Surrogate-model predictions for real and hypothetical materials (not first-principles results).

ML-HSE06 hybrid DFT predicts that Mg$_{\mathrm{Cu}}$ in BaCuS$_3$Sc [Cmcm, #63] (remark: further charges may be stable) has an ε(0/+) − E$_v$ of 1.75 eV.
ML-r2SCAN meta-GGA gives AgAl$_5$La [P6$_4$22, #181] a predicted band gap of 0.00 eV.
ML-r2SCAN meta-GGA gives Gd$_2$Ni$_3$Sn$_5$ [Ibam, #72] a compression modulus of 97 GPa.
ML-r2SCAN+D3 gives a-Se$_{77}$Si$_{23}$ (remark: a learned potential made the glass) a formation energy E$_f$ of -0.25 eV/atom.
ML-DFT (PBEsol) predicts that the (010) surface of Sr6Sc15AgS17 [Pc] has a WF of 2.65 eV.
ML-r2SCAN with hybrid band edges predicts that the GaN/a-Nd$_{0.6}$Y$_{0.4}$O$_{0.91}$N$_{0.39}$ interface (remark: a learned potential made the glass; this method failed a lab check; 4f levels left out) has a ΔE$_c$ (barrier for electrons) of 0.63 eV.
ML-r2SCAN with HSE06 band edges predicts that Mg$_{\mathrm{Cu}}$ in CuO$_3$V [R$\bar{3}$, #148] (remark: further charges may be stable) has an ε(0/+) − E$_v$ of 1.20 eV.
ML-r2SCAN meta-GGA predicts that the Cd$_2$SeTe(001)/V$_3$Sb interface has an interfacial energy γ of 0.87 J/m2.